Formula	Method	Remark	Valence band step from Si0.96875Sn0.03125 to In0.5625Ga0.4375Sb [eV]
In0.5625Ga0.4375Sb/Si0.96875Sn0.03125 on In0.875Al0.125P(001)	ML-HSE06 + spin-orbit coupling	this method failed a lab check	1.0